# Machine-learning estimates for real and hypothetical materials (not calculations)

1. PrFe2In [No. 51]: ML-DFT (r2SCAN) elastic stiffness constant C13 43 GPa
2. NdCu4B [No. 139]: ML-DFT (r2SCAN) elastic stiffness constant C11 188 GPa
3. fluorite-type NiSi2(110)/tetragonal KInTe2(100) interface: ML-r2SCAN+rVV10 interface dipole potential 0.38 eV
4. Cs5Fe3Co5Ru2F30 [Pc]: ML-r2SCAN+U saturation magnetization 0.103 T